| crystal | symmetry | functional | largest shear d [pC/N] |
|---|---|---|---|
| BaCuI₂O₇ | Ama2, orthorhombic | ML-r²SCAN and HSE06 | 14 |
| RbHSO₄ | P1, triclinic | ML-r2SCAN | 10 |
| RaMg₃Cd₃Ga₂Te₁₀ | P6̄c2, hexagonal | ML-r²SCAN+rVV10 and r²SCAN | 7 |
| BaYInO₄ | P3m1, trigonal | ML-r²SCAN and HSE06 | 6 |
| MgSr₃Ge₂ | Pmc2₁, orthorhombic | ML-r2SCAN | 11 |
| Mg₂Al₆ZnSi₃P₁₂ | C2, monoclinic | ML-r2SCAN | 1.2 |
| Na2MgSi3O8 | P21 | ML-r2SCAN | 3.0 |
| Cs2Be3Br8 | Cm | ML-r²SCAN+rVV10 and r²SCAN | 12 |
| CaB₅O₇F₃ | Cmc2₁, orthorhombic | ML-r2SCAN | 6 |
| Li₄Sc₃Ge₃O₁₂Cl | P4̄3n, cubic | ML-r2SCAN | 6 |
| CsTbSiSe₄ | P2₁2₁2₁, orthorhombic | ML-r²SCAN+rVV10 and r²SCAN | 3.0 |
| BiAuSe₂ | Pmn2₁, orthorhombic | ML-r²SCAN+rVV10 and r²SCAN | 51 |